Surrogate-model predictions

PdAs₂(110)/Pt(110) interface
functional: estimated r²SCAN+rVV10
work of separation: 3.2 J/m²

Li₃TaO₄(001)/CoAl₂O₄(100) interface
functional: estimated r²SCAN+rVV10
work of separation: 1.88 J/m²

RbTmO₂(101̄4)/Lu₂Sn₂O₇(110) interface
functional: estimated r²SCAN+rVV10
work of separation: 1.2 J/m²

HfSiO₄(101)/RuSb₂(110) interface
functional: estimated r²SCAN+rVV10
work of separation: 0.7 J/m²

NdPt₂(110)/SrHg(110) interface
functional: estimated r²SCAN+rVV10
work of separation: 2.27 J/m²

SrN₂O₆(100)/Si(100) interface
functional: estimated r²SCAN+rVV10
work of separation: 2.06 J/m²

hexagonal YSi₂(101̄1)/MoP(101̄1) interface
functional: estimated r²SCAN+rVV10
work of separation: 2.56 J/m²

Pm-3m ScRh3(111) on Pnma BaBr2(001)
functional: estimated r²SCAN+rVV10
remark: this method failed a lab check: work of separation
work of separation: 0.94 J/m²

Ba₂Nb₅O₉(001)/LuRh₂(100) interface
functional: estimated r²SCAN+rVV10
work of separation: 2.05 J/m²

Ta(110)/TiSi₂(001) [Fddd] interface
functional: estimated r²SCAN+rVV10
work of separation: 4.84 J/m²

Mo₃B₂(100)/Co₂Al₉(001) interface
functional: estimated r²SCAN+rVV10
work of separation: 5.14 J/m²

Cr₃C₂(001)/ZnGa₂Se₄(100) interface
functional: estimated r²SCAN+rVV10
remark: this method failed a lab check: work of separation
work of separation: 1.88 J/m²

NbRh₃(110)/ScPt(110) interface
functional: estimated r²SCAN+rVV10
work of separation: 3.96 J/m²

Cu(111)–SnO₂(110) interface
functional: estimated r²SCAN+rVV10
remark: this method failed a lab check: a work of adhesion's change between two substrates
work of separation: 1.73 J/m²

hexagonal La(0001)/NdZn(111) interface
functional: estimated r²SCAN+rVV10
work of separation: 2.07 J/m²

Pm-3m VIr3(110) on Fm-3m Cu(110)
functional: estimated r²SCAN+rVV10
work of separation: 4.13 J/m²

RuAl(100)/V₅Si₃(100) interface
functional: estimated r²SCAN+rVV10
work of separation: 6.04 J/m²

Pnnm NiSb2(101) on F-43m ZrCoBi(100)
functional: estimated r²SCAN+rVV10
remark: this method failed a lab check: work of separation
work of separation: 1.99 J/m²

Pd(111)/Cu₃NbS₄(110) interface
functional: estimated r²SCAN+rVV10
remark: this method failed a lab check: work of separation
work of separation: 1.5 J/m²

In(001)/Ni₂Ge(100) interface
functional: estimated r²SCAN+rVV10
work of separation: 2.04 J/m²

ThP(100)/CuAu₃(110) interface
functional: estimated r²SCAN+rVV10
work of separation: 2.06 J/m²

Au(100)/Ti₂AlN(0001) interface
functional: estimated r²SCAN+rVV10
work of separation: 4.47 J/m²

Cu₃Au(111)–MgF₂(101) interface
functional: estimated r²SCAN+rVV10
remark: this method failed a lab check: a work of adhesion's change between two substrates
work of separation: 0.63 J/m²

HfB₁₂(111)/PrMg₂(111) interface
functional: estimated r²SCAN+rVV10
work of separation: 3.87 J/m²